Estimated by a model fitted to DFT

According to surrogate HSE06, a defect pair of Ca at the Hf position and Cd at the Hf position in ferroelectric orthorhombic HfO2 has an association energy (neutral defects, positive = bound) of 0.93 eV.